Surrogate-model predictions

formula & functional & separation work [J m⁻²] \\
\hline
MnPt(001) (P4/mmm) covered by Ir(110) (Fm$\bar{3}$m) & ML-r²SCAN+rVV10 & 5.34 \\